Estimates for ideal, clean interfaces

{"formula": "Fm-3m LaS(100) on I41/amd Mo2N(100)", "xc": "estimated r2SCAN+rVV10", "ideal work of separation [J/m²]": 1.7}
{"formula": "orthorhombic InSbS3(001)/hexagonal BaAgP(0001) stack", "xc": "estimated r2SCAN+rVV10", "ideal work of separation [J/m²]": 0.8}